Estimates, from a fitted model

Table. ML-estimated lattice contribution to the thermal conductivity [W/m·K].
Y5Si1.53Sb1.47 (space group P6_3/mcm, #193) = 2.78
Al6Sr8Sb3As6 = 2.26
Ca3.41Sm0.59Bi3 = 1.27
Mg2EuAs2 = 4.92
Bi2Eu2Yb = 1.48
SnRb4S6 = 0.64
MgPAu = 2.37
TiGeNi2 = 2.64